LaFeAl₃ in I4mm, (100) surface plane
functional: ML-RPBE
RPBE-calculated hydrogen adsorption energy ΔE_H*: -0.5 eV

CuPuTe in C2/m, (100) surface plane
functional: an ML model of the study of adsorption in HSE06 (starting from r2SCAN's structures)
CO adsorption energy (HSE06): -0.6 eV

Ti10ZnSiBi2As in F222, (010) surface
functional: an ML model of the study of adsorption in HSE06+D4 (starting from r2SCAN+rVV10's structures)
E_ads(S) from HSE06+D4: -3.8 eV

Sc3WC3 in Cmcm, (110) surface
functional: an ML model of the study of adsorption in HSE06 (starting from r2SCAN's structures)
HSE06-calculated sulfur adsorption energy ΔE_S: -3.2 eV